ML estimates for possibly hypothetical materials (not simulated directly).

We ran ML-r2SCAN meta-GGA on monoclinic Ca2Ni2Zn3 (space group C2/m, no. 12) and found that its resistivity times mean free path is 15 ×10⁻¹⁶ Ω m².
We ran ML-r2SCAN meta-GGA on orthorhombic Sr2LiAl6Cu3Ag4 (space group Pmmm, no. 47) and found that its volume is 18 Å³ per atom.